Machine-learning estimates, not calculations

Crystal & Method & Remark & Interface separation energy [J/m2] \\
\hline
rhombohedral Ti₅Al₂C₃(0001) on a tetragonal magnesium hydride (100) substrate & surrogate r2SCAN+rVV10 & this method failed a lab check: work of separation & 2.32 \\
Fd-3m ZrW2(111) on Fm-3m KBr(100) & surrogate r2SCAN+rVV10 & this method failed a lab check: work of separation & 0.73 \\
I41/a BaWO4(001) on Pm-3m CsCl(110) & surrogate r2SCAN+rVV10 & - & 0.31 \\
B2 PrMg(100) on a fcc silver(111) substrate & surrogate r2SCAN+rVV10 & - & 1.85 \\
C2/c SrAl4O7(110) on Immm Sr2PdO3(001) & surrogate r2SCAN+rVV10 & - & 1.48 \\
tetragonal TiGa₃(001) on a hexagonal tantalum diboride (0001) substrate & surrogate r2SCAN+rVV10 & - & 4.61 \\
D03 triiron aluminide (100) on a rock-salt magnesium oxide (100) substrate & surrogate r2SCAN+rVV10 & this method failed a lab check: work of separation & 1.82 \\
C15 PrMg₂(111) on an orthorhombic barium carbonate (100) substrate & surrogate r2SCAN+rVV10 & this method failed a lab check: work of separation & 0.85 \\